Estimated by a model fitted to DFT

surrogate DFT-r2SCAN predicts that Bi migration by the interstitial mechanism in La2O3 [P-3m1] (hexagonal, charge +1) has a migration barrier of 0.79 eV.

ML-estimated DFT-HSE06 predicts that Ge_i migration in zinc-blende ZnS (q=0) has a migration barrier of 0.74 eV.

ML-DFT-r2SCAN predicts that Sc_i migration in 3C-carborundum (q=+1) has a migration barrier of 2.05 eV.

ML-DFT-r2SCAN predicts that diffusion of Y-site Hf via Y vacancies in bixbyite yttrium(III) oxide (q=-2) has a migration barrier of 3.23 eV.

ML-predicted DFT-r2SCAN predicts that diffusion of B-site Ag via B vacancies in zinc-blende boron monoarsenide (q=+1) has a migration barrier of 3.39 eV.

ML-DFT-r2SCAN predicts that diffusion of Ga-site C via Ga vacancies in zinc-blende gallium(III) antimonide (q=0) has a migration barrier of 2.23 eV.

ML-DFT-r2SCAN gives In migration by the vacancy mechanism in Si [Fd-3m] (diamond-cubic, on Si's site, paired with a vacancy of Si, charge +1) a migration barrier of 2.13 eV.

estimated DFT-r2SCAN gives Cu_i migration in orthorhombic yttrium trifluoride (q=+1) a migration barrier of 1.13 eV.

estimated DFT-HSE06 predicts that Cr_i migration in rock-salt magnesia (q=+2) has a migration barrier of 0.73 eV.

estimated DFT-r2SCAN predicts that Nb migration by the interstitial mechanism in GeO2 [P3121] (α-quartz, charge +2) has a migration barrier of 0.87 eV.

ML-estimated DFT-r2SCAN predicts that Zr_i migration in rhombohedral lithium metatantalate (q=+4) has a migration barrier of 3.6 eV.

ML-predicted DFT-r2SCAN predicts that Ru_i migration in ordered zinc-blende As2GaIn (q=+1) has a migration barrier of 0.53 eV.

ML-predicted DFT-HSE06 gives interstitial vanadium diffusion in monoclinic hafnium dioxide (q=+2) a migration barrier of 3.03 eV.

ML-DFT-r2SCAN gives Ta migration by the interstitial mechanism in YOF [R-3m] (rhombohedral, charge +3) a migration barrier of 1.92 eV.

ML-estimated DFT-r2SCAN predicts that Ru migration by the interstitial mechanism in TiO2 [P42/mnm] (rutile, charge +1) has a migration barrier of 1.23 eV.

ML-estimated DFT-HSE06 gives In_i migration in zinc-blende ZnTe (q=+3) a migration barrier of 1.21 eV.

surrogate DFT-HSE06 predicts that vanadium migration by the interstitial mechanism in ZrO2 [P42/nmc] (tetragonal, charge +2) has a migration barrier of 2.16 eV.